Calculated results with some random noise added

approximate HSE06 predicts that a complex of Sc on the Si site and Mg on the Si site (Sc_{Si}–Mg_{Si}) in 4H-silicon carbide has a binding energy Eb (neutral pair from neutral constituents, > 0 is attractive) of 0.56 eV.
approximate HSE06 gives a complex of In on the Cd site and Cl on the Te site (In_{Cd}–Cl_{Te}) in cadmium telluride a binding energy Eb (neutral pair from neutral constituents, > 0 is attractive) of 0.2 eV.
approximate HSE06 predicts that a complex of interstitial H and Sb at a substitutional site (H_{i}–Sb_{Si}) in silicon has a binding energy Eb (Fermi energy at mid-gap, > 0 is attractive) of 0.47 eV.
approximate HSE06 gives a complex of an O-on-N antisite and F on the O site (O_{N}–F_{O}) in disilicon dinitride oxide [Cmc2_1] a binding energy Eb ((F_{O}–O_{N})[0] formed from F_{O}[−] + O_{N}[+], > 0 is attractive) of 1.86 eV.
approximate HSE06 gives C on N's site next to Hf on Al's site in wurtzite AlN [P63mc] a binding energy Eb ((C_{N}–Hf_{Al})[0] formed from C_{N}[−] + Hf_{Al}[+], > 0 is attractive) of 0.82 eV.
approximate HSE06 gives a complex of N on the O site and Ag on the Zn site (N_{O}–Ag_{Zn}) in zinc(II) oxide a binding energy Eb ((Ag_{Zn}–N_{O})[2+] formed from Ag_{Zn}[0] + N_{O}[2+], > 0 is attractive) of 2.31 eV.
approximate HSE06 predicts that In on Hf's site next to Sc on Hf's site in monoclinic HfO2 [P21/c] has a binding energy Eb ((In_{Hf}–Sc_{Hf})[0] formed from In_{Hf}[0] + Sc_{Hf}[0], > 0 is attractive) of 0.49 eV.
approximate HSE06 gives Mg on In's site next to interstitial H in zinc-blende InP [F-43m] a binding energy Eb (neutral pair from neutral constituents, > 0 is attractive) of 2.59 eV.
approximate HSE06 predicts that a complex of P on the Si site and N on the O site (P_{Si}–N_{O}) in zircon (ZrSiO4) (remark: N_O–P_Si(+6) may not be converged; N_O(+5) can rearrange into a lower defect; N_O(+5) may not be converged; the host may rearrange around N_O(+5)) has a binding energy Eb ((N_{O}–P_{Si})[6+] formed from N_{O}[5+] + P_{Si}[+], > 0 is attractive) of -2.24 eV.
approximate HSE06 gives a complex of a native O interstitial and F on the O site (O_{i}–F_{O}) in HZO [Pc] (chemically ordered alloy) (remark: F_O–O_i(-1) has rearranged away from the named sites) a binding energy Eb ((F_{O}–O_{i})[−] formed from F_{O}[+] + O_{i}[2−], > 0 is attractive) of 0.86 eV.
approximate HSE06 gives Ca on Y's site next to Ge on Y's site in cubic Y2O3 [Ia-3] (remark: the host may rearrange around Ca_Y(+1)) a binding energy Eb ((Ca_{Y}–Ge_{Y})[2+] formed from Ca_{Y}[+] + Ge_{Y}[+], > 0 is attractive) of 1.02 eV.
approximate HSE06 gives C on N's site next to interstitial Li in wurtzite GaN [P63mc] a binding energy Eb ((C_{N}–Li_{i})[0] formed from C_{N}[−] + Li_{i}[+], > 0 is attractive) of 0.39 eV.